{"compound": "scandium molybdenum oxide Sc₂MoO₅", "space_group": "C2/c, no. 15", "system": "at T = 300 K", "method": "ML-DFT-r2SCAN", "frequency below which heat is carried (90%) [cm-1]": 227}
{"compound": "Cu1 Li1 Rb6 Se7 Y2", "space_group": "I-4, no. 82", "system": "at T = 300 K", "method": "ML-DFT-r2SCAN", "frequency below which heat is carried (90%) [cm-1]": 79}
{"compound": "YLaO3", "space_group": "Pnma", "system": "at 300 K", "method": "ML-DFT-r2SCAN", "frequency below which heat is carried (90%) [cm-1]": 263}
{"compound": "As1 La1 O1 Zn1", "space_group": "P4/nmm, no. 129", "system": "at T = 300 K", "method": "ML-DFT-r2SCAN", "frequency below which heat is carried (90%) [cm-1]": 286}
{"compound": "zinc copper aluminum selenide ZnCuAl₂Se₄", "space_group": "I-4, no. 82", "system": "at T = 300 K", "method": "ML-r2SCAN+rVV10", "frequency below which heat is carried (90%) [cm-1]": 73}
{"compound": "PO(SO4)", "space_group": "Pnma", "system": "at 300 K", "method": "ML-r2SCAN+U", "frequency below which heat is carried (90%) [cm-1]": 407}
{"compound": "chromium rhodium oxide CrRh₃O₆", "space_group": "P2/c, no. 13", "system": "at T = 300 K", "method": "ML-r2SCAN+U", "frequency below which heat is carried (90%) [cm-1]": 199}
{"compound": "sodium aluminum selenide NaAlSe₂", "space_group": "P-4m2, no. 115", "system": "at T = 300 K", "method": "ML-r2SCAN+rVV10", "frequency below which heat is carried (90%) [cm-1]": 149}